# Output of a DFT surrogate for known or invented materials (not first-principles results)

1. ordered SrNi2Ga1.5Al0.5 [P-4m2]: ML-r2SCAN interband imaginary permittivity ε″ at 5 eV 4.6
2. Ba3Pt4Ag2Ga2 [P-3m1]: ML-r2SCAN interband imaginary permittivity ε″ at 5 eV 4.6
3. CaYGaGe3Pt4 [P4/mmm]: ML-r2SCAN interband imaginary permittivity ε″ at 5 eV 7.4
4. ZnYOs [R-3m]: ML-r²SCAN+rVV10 interband imaginary permittivity ε″ at 5 eV 7.6
5. Li7Hf2Zr2Si2O5 [R3m]: ML-r2SCAN interband imaginary permittivity ε″ at 5 eV 4.0
6. Ag4Mg3Ga [P4/mmm]: ML-r2SCAN interband imaginary permittivity ε″ at 5 eV 2.2
7. Sc3Sn2Zn9 [Immm]: ML-r2SCAN interband imaginary permittivity ε″ at 5 eV 8.3
8. Ni2Pd7Te [C2/m]: ML-r2SCAN interband imaginary permittivity ε″ at 5 eV 5.6